Machine-learning estimates, not calculations

According to ML-HSE06, the Be_i-Be_i complex in wurtzite GaN (P63mc) has a binding energy (positive if they attract) (Be_i(+2) + Be_i(+2) → Be_i–Be_i(+4)) of -1.53 eV.
At the estimated HSE06 level, the Fe_C-Sn_C complex in diamond shows a complex binding energy for total charge +2 of 0.72 eV.
According to ML-HSE06, the Mg_Si-F_i complex in 4H-SiC has a binding energy in the neutral charge state of 3.21 eV.
At the ML-predicted HSE06 level, Sr on the Hf sublattice next to the Ni interstitial in monoclinic HfO2 (P21/c) shows an association energy for Sr_Hf(-2) + Ni_i(0) → Sr_Hf–Ni_i(-2) of 0.45 eV.
According to ML-predicted HSE06, the Co_i-Cr_i complex in silicon has a binding energy for E_F pinned at mid-gap of 0.06 eV.
According to ML-HSE06, the Al_Zr-Fe_Zr complex in monoclinic ZrO2 (P21/c) has a binding energy (positive if they attract) (Al_Zr(-1) + Fe_Zr(-1) → Al_Zr–Fe_Zr(-2)) of -0.03 eV.
According to estimated HSE06, the nearest-neighbour configuration of Ge occupying one Ga site and B substituting for Ga in zinc-blende GaAs has a E_B (neutral) of -0.03 eV.
At the ML-HSE06 level, a complex of a N atom occupying a P site and Si in place of one In atom in zinc-blende InP shows a E_B (neutral) of -0.09 eV.
According to estimated HSE06, Al at a Si site next to an extra, interstitial O atom in alpha-quartz SiO2 (P3221) has a binding energy associated with Al_Si(-1) + O_i(-2) → Al_Si–O_i(-3) of -1.47 eV.
According to surrogate HSE06, a single N atom replacing O with the Zr vacancy as its nearest neighbour in HfZrO4 (Pc) (an ordered alloy) has a binding energy for N_O(+1) + v_Zr(-1) → N_O–v_Zr(0) of 4.45 eV.
According to estimated HSE06, the Hf_Cu-N_O pair in Cu2O (Pn-3m) has a binding energy of the +1 complex of 0.47 eV.
At the estimated HSE06 level, the Cl_i-Cu_i pair in sapphire (Al2O3) shows a binding energy associated with Cl_i(0) + Cu_i(+1) → Cl_i–Cu_i(+1) of 0.64 eV.
At the ML-predicted HSE06 level, the O_N-Ni_i complex in hexagonal BN shows a pair binding energy at total charge 0 of 1.71 eV.
According to ML-predicted HSE06, substitutional P on the O sublattice beside Na at a Ga site in monoclinic Ga2O3 has a pair binding energy for a Fermi level at mid-gap of 2.49 eV.
According to ML-predicted HSE06, a single Cu interstitial and C occupying one Se site on neighbouring sites in 2H-WSe2 (P63/mmc) has a binding energy in the neutral charge state of 1.8 eV.
At the ML-predicted HSE06 level, the 1NN complex of a single As atom replacing Sc with Cl at an interstitial site in bixbyite Sc2O3 shows a binding energy (positive if they attract) (Fermi level at mid-gap) of 1.06 eV.